Estimates, from a fitted model

Columns: ML-estimated highest phonon frequency [cm⁻¹]; ML-estimated thermal conductivity [W/(cm K)]
Pt₀.₄Te₁.₆CuSe₃ | 228, 0.0096
AgTmS₂ | 290, 0.0112
HgS3H4 | 2287, 0.0141
SiClO | 1062, 0.0461
Na₂SrC₂O₆ | 1439, 0.0143
Ga₃Be₂Li₅H₁₈ | 2007, 0.0298
MgGeAs₂ | 313, 0.084
NiO₃ | 882, 0.147
Ba2MnSi2S6O | 762, 0.0115
CeSe₀.₂S₁.₈ | 345, 0.0142
Ir₃RbClF₁₆ | 733, 0.0109
La₄K₄Si₇O₂₂ | 1037, 0.0200
LaBr₀.₉F₂.₁ | 385, 0.0276
SrICl | 187, 0.0084
Cd₂TaNa₇Ba₄As₈ | 251, 0.0101
Ga4C3 [R-3m] | 742, 0.104
TmInO3 | 633, 0.099
Ni9V6FeS25 | 442, 0.0269
RuYbGe | 265, 0.064
LiCo(SiO3)2 | 1069, 0.051
SnAlSrH | 1150, 0.0387
DyY3 | 143, 0.104
NdAsS₄ [No. 12] | 440, 0.0159
Mg₅Lu₄Ge₆ [No. 36] | 277, 0.152